About these data: all values are estimated by a machine-learned model of the named method and are neither calculated nor measured. Some random noise has been added.

At the ML-HSE06 hybrid DFT level, the complex binding energy (neutral defects, positive = bound) for a platinum–tellurium defect pair (Pt_Sr–Te_O) in tetragonal strontium titanate (I4/mcm) is 2.45 eV.
Result for a defect pair of platinum incorporated on the indium sublattice and lithium at an interstitial site in bixbyite In2O3, ML-HSE06 hybrid DFT level, E_bind (energy released on pairing) for neutral defects: 0.6 eV.
For the binding energy (positive if they attract) (between neutral defects) for As on O's site next to interstitial S in alpha-SnO (P4/nmm), the ML-HSE06 hybrid DFT value is 0.5 eV.
Checked the ML-HSE06 hybrid DFT binding energy (positive if they attract) (between neutral defects) for the strontium-zinc pair (Sr_{Cu}–Zn_{i}) in cuprite (Cu2O) and got 0.87 eV.
For the binding energy Eb (neutral pair from neutral constituents, positive = bound) of the P_O–S_O center in bromellite (beryllium monoxide), ML-HSE06 hybrid DFT yields about 1.5 eV.
The pairing energy (energy cost of separating the pair) for neutral pair from neutral constituents for the Sb_{O}-Ruᵢ associate in ceria (CeO₂) (Fm-3m), according to ML-HSE06 hybrid DFT, is about 1.4 eV.
With exchange and correlation described by ML-HSE06 hybrid DFT, the association energy (neutral defects, energy released on pairing) for the Bi–Cr complex (Bi_As–Cr_i) in cubic BAs is 0.4 eV.
The ML-HSE06 hybrid DFT functional places the binding energy of the complex for neutral defects (positive if bound) for Cu on B's site next to interstitial S in BN (F-43m) at 2.7 eV.
The entry for the nitrogen–scandium complex (N_i–Sc_i) in rutile O2Sn records the ML-HSE06 hybrid DFT binding energy (positive if they attract) (between neutral defects) as about 3.0 eV.
The ML-HSE06 hybrid DFT number for the pair binding energy of the B adatom in the first coordination shell of C occupying one W site in 1L WS₂ (remark: all defects neutral) is about 5.5 eV.
With ML-HSE06 hybrid DFT, the binding energy (positive if they attract) (between neutral defects) for the S–Cu complex (S_O–Cu_i) in α-quartz germanium oxide (No. 152) is -0.3 eV.
Result for a zirconium-for-zinc substitution next to the gold interstitial in zincblende ZnSe (F-43m, No. 216), ML-HSE06 hybrid DFT level, pair binding energy for neutral defects (positive = bound): about 1.81 eV.
